Provenance: each value below was estimated by a machine-learned model emulating the named method, and none was calculated or measured. Some random noise has been added.

When the Ag(001)/Nb2O5(111) (B-type pentoxide structure) junction incorporating Zr at 6.0 atoms per nm² (remark: not checked against measurements) is treated with estimated r2SCAN, the work of adhesion (energy per area to part the interface into relaxed surfaces, leaving the impurity where the energy is lower) is 1.18 J/m².
For Co(0001) on rock salt-type LiF(001) with 9.5e14 Cl atoms per square centimetre trapped beneath the film (remark: this method failed a lab check: a work of adhesion's change between two substrates), the estimated r2SCAN+rVV10 relaxed work of separation is 0.5 J/m².
The estimated r2SCAN number for the interfacial work of separation (both surfaces relaxed, impurity retained by the one that binds it more strongly) of W(110) deposited over a sheet density of 1.4e15 Cl atoms per cm² on niobium monoxide-type NbO(110) (remark: not checked against measurements) is 1.5 J/m².
The short answer is that the estimated r2SCAN interfacial work of separation for W(110) deposited over an amount of Al equivalent to 3/4 ML on rock salt-type NaF(001) (remark: not checked against measurements) is 0.6 J/m2.
In the estimated r2SCAN+rVV10 description of a layer of Cr(110) on a substrate of fluorite-type SrF2(111) with 0.72 ML of H sandwiched between them (remark: this method failed a lab check: a work of adhesion's change between two substrates), the relaxed work of separation (cost per unit area of detaching the film, with the impurity on the more favourable face) is 0.52 J/m2.
Here the impurity-modified work of separation for Cu(111) on MnP-type NiGe(011) with 0.18 ML of P where the two meet (remark: not checked against measurements) is given by estimated r2SCAN as 1.9 J/m2.
For a system consisting of TiSi-ended Ti5Si3(0001) (Mn5Si3 structure) coated with Al(111), with B at a coverage of 3/4 ML at the boundary (remark: not checked against measurements), the estimated r2SCAN interfacial work of separation is 2.3 J/m².
The estimated r2SCAN+rVV10 number for the relaxed separation work (lower of the values for leaving the impurity on the film or on the substrate) of the Nb(110)/Pb-ended PbTiO3(100) (tetragonal perovskite structure) boundary decorated with an amount of S equivalent to 0.22 ML (remark: this method failed a lab check: a work of adhesion's change between two substrates) is 0.33 J/m2.
